| Formula | Space group | System | Functional | Remark | Result |
|---|---|---|---|---|---|
| Ba8RhAu5 | I-4, #82 | neutral Rh monovacancy, Rh-rich | ML-DFT (r2SCAN) | - | ΔE_f 0.38 eV |
| junction between InxGa1−xAs (x = 0.875) and In0.875Al0.125As0.75Sb0.25, pseudomorphic on In0.625Al0.375As(001) | - | - | ML-HSE06 + SOC | this method failed a lab check | valence band step from In0.875Al0.125As0.75Sb0.25 to In0.875Ga0.125As -0.28 eV |
| RbAg3S2 | C2/m | Ba on Ag's site, in the growth that favours it most | ML-r2SCAN with HSE06 band edges | further charges may be stable | E_form (E_F at midgap) 1.37 eV |
| Nd(OH)2Cl | P2_1/m, #11 | - | ML-DFT (r2SCAN) | - | high-frequency dielectric constant 3.33 |
| VCrMnGe | F-43m | (111) surface | ML-RPBE | - | E_ads(H) from RPBE -0.76 eV |
| junction between β-(InxGa1−x)2O3 (x = 0.125) and β-(AlxGa1−x)2O3 (x = 0.75), pseudomorphic on β-Ga2O3(001) | - | - | an ML model of a dielectric-dependent hybrid + SOC | this method failed a lab check | valence band step from β-Al1.5Ga0.5O3 to β-In0.25Ga1.75O3 0.28 eV |
| Fm-3m VN(100) on P4/nmm WO3(001) | - | - | ML-r2SCAN+rVV10 with HSE06 band edges | this method failed a lab check | Schottky barrier height for electrons -0.68 eV |
| AlN(0001) with an IrSi overlayer | - | - | ML-DFT (r2SCAN) | - | interfacial energy per unit area (γ_int) 2.04 J m-2 |
| AlGaAs2(001) with a MoB overlayer | - | - | ML-r2SCAN with HSE06 band edges | this method failed a lab check | Schottky barrier height for electrons 0.99 eV |
| Sr4CrLuO8 | Cmmm, #65 | - | ML-hybrid DFT (HSE06) | - | high-frequency dielectric constant 4.44 |
| Mn2GaFeO6 | Pc, #7 | - | ML-r2SCAN+U and HSE06 | - | total (electronic + ionic) dielectric constant 17.8 |
| amorphous phosphorus-tellurium-selenium (48 at.% P, 10 at.% Te and 42 at.% Se) | - | - | an ML model of a learned potential | - | ρ 3.88 g cm⁻³ |
| CsGeP2S7 | C2, #5 | - | ML-r2SCAN and HSE06 | - | total (electronic + ionic) dielectric constant 8.6 |
| W15GeB16 | C2 | - | ML-DFT (r2SCAN) | - | formation energy from the elements -0.27 eV/atom |
| polar orthorhombic hafnia-structured ZrO2(110) covered by Na(110) | - | - | ML-r2SCAN+rVV10 with HSE06 band edges | - | Schottky barrier height for electrons 1.05 eV |
| Li9Al4Cu3S12 | Ibam | - | ML-DFT (r2SCAN) | - | electron effective mass 0.48 m₀ |
| Pnma Ir2Si(001) on P212121 SnF2(100) | - | - | ML-r2SCAN+rVV10 | this method failed a lab check | work per unit area to separate the interface into two free surfaces 0.93 J m-2 |
| amorphous Si27As8Sb11Te36S18 | - | - | an ML model of a learned potential | - | ρ 3.91 g cm⁻³ |
| Sb2TeSe2 | C2/m | - | ML-r2SCAN+rVV10 | - | G-modulus 13.5 GPa |
| Pd3Sn on 3C-SiC(110) | - | - | ML-r2SCAN with HSE06 band edges | this method failed a lab check | Schottky barrier height for electrons 0.65 eV |
| junction between β-Al1.5In0.25Ga0.25O3 and β-Al1.25In0.25Ga0.5O3, pseudomorphic on β-AlGaO3(001) | - | - | an ML model of a dielectric-dependent hybrid + SOC | this method failed a lab check | conduction band step from β-Al1.5In0.25Ga0.25O3 to β-Al1.25In0.25Ga0.5O3 -0.23 eV |
| UIr2B2 | I4/mmm, #139 | - | ML-DFT (r2SCAN) | - | formation energy from the elements -0.67 eV/atom |
| Y12Ni6Rh | Im-3, #204 | (1 1 0) face | ML-DFT (r2SCAN) | - | specific surface energy 1.16 J m-2 |
| InAs | F-43m, #216 | vanadium dopant on an In site, in the growth that favours it most | ML-r2SCAN with HSE06 band edges | further charges may be stable | E_form (E_F at midgap) 1.19 eV |